Approximate values: calculated results with some random noise added.

For a system consisting of an O–Ga defect pair (O_i–Ga_Zn) in IGZO (P2/m, chemically ordered alloy), the approximate HSE06 binding energy (neutral pair from neutral constituents, positive = bound) is 0.50 eV.
Approximate HSE06 binding energy (neutral pair from neutral constituents, positive = bound) for a Cu–Cl defect pair (Cu_Zn–Cl_O) in zinc oxide: about 0.26 eV.
Entry for a Ti–B defect pair (Ti_Hf–B_Si) in hafnium silicate (I41/amd): approximate HSE06 binding energy (neutral pair from neutral constituents, positive = bound) = about -0.11 eV.
Approximate HSE06 binding energy (neutral pair from neutral constituents, positive = bound) for a Se–N defect pair (Se_As–N_As) in gallium arsenide: 0.50 eV.
Note on Cl on C's site next to interstitial H in 4H-SiC (P63mc): binding energy (neutral pair from neutral constituents, positive = bound) with approximate HSE06 is about 2.99 eV.
Applied to an As–Al defect pair (As_C–Al_C) in diamond (carbon), approximate HSE06 gives the binding energy (neutral pair from neutral constituents, positive = bound) as about 3.68 eV.
With exchange and correlation described by approximate HSE06, the binding energy (neutral pair from neutral constituents, positive = bound) for a H–Sn defect pair (H_i–Sn_Ga) in gallium nitride is 1.68 eV.
If you need the binding energy (neutral pair from neutral constituents, positive = bound) for a N–Y defect pair (N_i–Y_Al) in aluminum nitride, approximate HSE06 gives 1.2 eV.
The approximate HSE06 data give the binding energy (neutral pair from neutral constituents, positive = bound) for an In–In defect pair (In_Ge–In_Ge) in germanium as about -0.13 eV.
With exchange and correlation described by approximate HSE06, the binding energy (neutral pair from neutral constituents, positive = bound) for a vacancy–C defect pair (V_Al–C_As) in aluminum arsenide (remark: C_As–v_Al(0) can rearrange into a lower defect; C_As–v_Al can rearrange into a lower defect; v_Al can rearrange into a lower defect) is about 0.14 eV.
Approximate HSE06 predicts the binding energy (neutral pair from neutral constituents, positive = bound) for a H–Si defect pair (H_i–Si_In) in bixbyite indium oxide to be about 0.26 eV.
Here the binding energy (neutral pair from neutral constituents, positive = bound) for O on Se's site next to O on Se's site in 2H-WSe2 (P63/mmc) is given by approximate HSE06 as about 0.23 eV.
The approximate HSE06 number for the binding energy (neutral pair from neutral constituents, positive = bound) of a Cu–Zr defect pair (Cu_i–Zr_Si) in low quartz (silica) is about 0.75 eV.
Going by approximate HSE06, the binding energy (neutral pair from neutral constituents, positive = bound) for C on N's site next to Li on Ga's site in wurtzite GaN (P63mc) (remark: C_N–Li_Ga can rearrange into a lower defect) should be 1.1 eV.
